Estimated by a model fitted to DFT

[ML-estimated HSE06] β-Ga2O3, Si_Ga-Cl_i complex (remark: shallow levels aren't counted): transition level below conduction band (+2/+1) = 1.82 eV
[estimated HSE06] silicon, nearest-neighbour pair of an interstitial Co atom and a single Ag atom replacing Si (remark: shallow levels aren't counted): +1/0 level below the conduction band minimum = 0.75 eV
[ML-estimated HSE06] wurtzite GaN (space group P63mc), Zr on the Ga sublattice paired with one Ca atom in place of a host Ga atom at nearest-neighbour distance (remark: shallow levels aren't counted): +1/0 thermodynamic level below the CBM = 3.05 eV
[surrogate HSE06] monoclinic HfO2, Al_Hf-N_i pair (remark: shallow levels aren't counted): transition level below conduction band (+2/+1) = 3.97 eV
[ML-predicted HSE06] quartz-type GeO2, C_O-V_O complex (remark: shallow levels aren't counted): energy of the -1/-2 transition below the conduction band bottom = 0.76 eV
[surrogate HSE06] monoclinic ZrO2, interstitial Be next to interstitial Ni (remark: shallow levels aren't counted): +3/+2 level below the conduction band minimum = 2.61 eV
[ML-predicted HSE06] corundum (Al2O3), complex of F on the O site and an extra, interstitial O atom (remark: shallow levels aren't counted): CBM-referenced depth of ε(+1/-1) = 4.78 eV
[ML-predicted HSE06] 3C-SiC, extra Cr atom between lattice sites and substitutional Sn on the Si site side by side (remark: shallow levels aren't counted): E_C − ε(+2/+1) = 1.23 eV
[ML-HSE06] alpha-quartz SiO2 (space group P3221), nearest-neighbor pair of a Cr interstitial and a vacant O site (remark: shallow levels aren't counted): +1/0 thermodynamic level below the CBM = 3.2 eV
[estimated HSE06] B4 ZnO, C on the O site next to a N atom at an interstitial site (remark: shallow levels aren't counted): CBM-referenced depth of ε(+2/+1) = 1.16 eV
[ML-estimated HSE06] Hf0.5Zr0.5O2 in hafnia's polar orthorhombic form, with Hf and Zr in alternate (001) planes, complex of substitutional Cu on the Zr sublattice and substitutional Fe on the Hf sublattice (remark: shallow levels aren't counted): -4/-5 level below the conduction band minimum = 1.85 eV
[ML-predicted HSE06] rutile TiO2, 1NN complex of Sc on the Ti sublattice with an interstitial Cu atom (remark: shallow levels aren't counted): transition level below conduction band (+2/+1) = 3.01 eV
[estimated HSE06] wurtzite AlN, complex of I on the N site and the Al vacancy (remark: shallow levels aren't counted): charge transition level (+1/0) below the conduction band minimum = 3.49 eV
[ML-predicted HSE06] germanium, O-on-Ge substitution with the Si_Ge substitutional defect as its nearest neighbour (remark: shallow levels aren't counted): E_C − ε(0/-1) = 0.1 eV
[ML-predicted HSE06] cubic Sc2O3, F_i-N_i pair (remark: shallow levels aren't counted): transition level below conduction band (0/-2) = 2.61 eV
[ML-estimated HSE06] bixbyite In2O3 (space group Ia-3), Mg in place of one In atom next to Sr replacing an In atom (remark: shallow levels aren't counted): transition level below conduction band (-1/-2) = 1.1 eV
[ML-predicted HSE06] zinc-blende CdTe (space group F-43m), hafnium in place of one cadmium atom next to indium in place of one cadmium atom (remark: shallow levels aren't counted): transition level below conduction band (+3/+1) = 0.3 eV
[surrogate HSE06] zinc-blende AlAs (space group F-43m), Si replacing an Al atom next to substitutional Sr on the Al sublattice (remark: shallow levels aren't counted): +1/0 level below the conduction band minimum = 1.84 eV
[surrogate HSE06] β-Si3N4 (space group P63/m), nearest-neighbor pair of a vacant silicon site and substitutional strontium on the silicon sublattice (remark: shallow levels aren't counted): -2/-3 thermodynamic level below the CBM = 2.93 eV